Machine-learning estimates, not calculations

Task: estimate the ML-r2SCAN+rVV10 result for ScPd3 (111) (Pm-3m) on top of TaIr3 (111) (Pm-3m).
Answer: interface separation energy 4.9 J m-2

Task: estimate the ML-r2SCAN+rVV10 result for ScPO4 (100) (I41/amd) on top of Al5C3N (0001) (P63/mmc).
Answer: interface separation energy 0.94 J m-2

Q: What does ML-r2SCAN+rVV10 give for V3Sb (110) (Pm-3n) on top of Co2FeAl (110) (Fm-3m)?
A: The interface separation energy is 4.93 J m-2.

Task: estimate the ML-r2SCAN+rVV10 result for Rb2PtCl6 (100) (Fm-3m) on top of Ag2BaGeS4 (001) (I-42m).
Answer: interface separation energy 0.23 J m-2

Q: What does ML-r2SCAN+rVV10 give for TmAu (110) (Pm-3m) on top of YSF (0001) (P63/mmc) (remark: this method failed a lab check: work of separation)?
A: The interface separation energy is 1.26 J m-2.

Q: What does ML-r2SCAN+rVV10 give for YGe3 (010) (Cmcm) on top of TiAl (001) (P4/mmm)?
A: The interface separation energy is 5.34 J m-2.

Q: What does ML-r2SCAN+rVV10 give for In (001) (I4/mmm) on top of La (0001) (P63/mmc)?
A: The interface separation energy is 2.05 J m-2.

Task: estimate the ML-r2SCAN+rVV10 result for CaGeN2 (100) (I-42d) on top of C (111) (Fd-3m).
Answer: interface separation energy 4.14 J m-2